| Crystal | Space group | Theory | Square root of the mean-square Fermi velocity [×10⁵ m/s] |
|---|---|---|---|
| magnesium ruthenium germanide (Mg<sub>2</sub>Ru<sub>12</sub>Ge<sub>7</sub>) | P-6 | ML-DFT (r2SCAN) | 1.82 |